Estimated by a model fitted to DFT

[estimated HSE06] corundum (Al2O3), 1NN complex of the Ga-on-O substitution with one Nb atom in place of a host Al atom (remark: shallow levels aren't counted): 0/-1 ionization level above the VBM = 5.42 eV
[estimated HSE06] 4H-SiC, vacant carbon site paired with a manganese interstitial (remark: shallow levels aren't counted): (+1/0) level measured from the valence band maximum = 1.82 eV
[estimated HSE06] monoclinic HfO2 (space group P21/c), C on the Hf site paired with a Nb_Hf substitution (remark: shallow levels aren't counted): ε(+3/+2) − E_V = 0.26 eV
[ML-HSE06] monoclinic ZrO2, Na in place of one Zr atom next to a Be_i interstitial (remark: shallow levels aren't counted): thermodynamic -1/-3 level above the valence band = 5.05 eV